Output of a DFT surrogate for known or invented materials (not first-principles results)

ML-r²SCAN+rVV10 gives the strontium magnesium selenide Sr2MgSe3 (space group Pnma, orthorhombic) (remark: without LO-TO splitting) a highest zone-center phonon frequency of 318 cm-1.